Estimated by a model fitted to DFT

Pm-3m LaPd3(111) on P6/mmm FeSn(0001)
functional: ML-estimated r²SCAN+rVV10
work of separation per unit area: 2.51 J/m²

diamond-type C(111)–Ce(111) interface
functional: ML-estimated r²SCAN+rVV10
remark: this method failed its lab check
interface separation energy: 2.15 J/m²

Mg-terminated MgB2(0001)–Y(0001) interface
functional: ML-estimated r²SCAN+rVV10
remark: this method has passed no lab check, and failed one on pairs that react
interface separation energy: 2.04 J/m²

Pm-3m CsPbF3(100)/Fm-3m Na2O(111) interface
functional: ML-estimated r²SCAN+rVV10
work of separation per unit area: 0.58 J/m²

P63/mmc Li3As(10-10)/Pnma BaSi2O5(100) interface
functional: ML-estimated r²SCAN+rVV10
work of separation per unit area: 0.71 J/m²

Pnma Ni2Si(100)/Fm-3m Ar(110) interface
functional: ML-estimated r²SCAN+rVV10
remark: this method failed a lab check: work of separation
work of separation per unit area: 0.22 J/m²

Fm-3m Co2FeAl(111)/P4/mmm FePt(001) interface
functional: ML-estimated r²SCAN+rVV10
work of separation per unit area: 4.96 J/m²

Pm-3m MgAu(110)/Fd-3m ZrW2(100) interface
functional: ML-estimated r²SCAN+rVV10
work of separation per unit area: 3.43 J/m²

P63mc ZnS(10-10)/I-42m Ag2ZnSnS4(110) interface
functional: ML-estimated r²SCAN+rVV10
work of separation per unit area: 0.54 J/m²

R-3m B13C2(01-12)/Fm-3m Ir(100) interface
functional: ML-estimated r²SCAN+rVV10
work of separation per unit area: 5.59 J/m²

Pm-3m CuAu3(110)/P-6m2 WC(10-10) interface
functional: ML-estimated r²SCAN+rVV10
work of separation per unit area: 2.86 J/m²

Fm-3m ScSe(100)/P6/mmm LaCu2(10-10) interface
functional: ML-estimated r²SCAN+rVV10
work of separation per unit area: 1.46 J/m²

Pm-3m BaMoO3(100) on P4/mmm TiAl(110)
functional: ML-estimated r²SCAN+rVV10
work of separation per unit area: 3.54 J/m²

P63/m Nb3Te4(10-10) on Pm-3m NdCd(110)
functional: ML-estimated r²SCAN+rVV10
work of separation per unit area: 1.65 J/m²

Im-3m Li(100)/Cmcm InI(010) interface
functional: ML-estimated r²SCAN+rVV10
remark: this method failed a lab check: work of separation
work of separation per unit area: 0.63 J/m²

I4/mmm Mn3Ga(001)/Pbam Y4C5(100) interface
functional: ML-estimated r²SCAN+rVV10
work of separation per unit area: 1.87 J/m²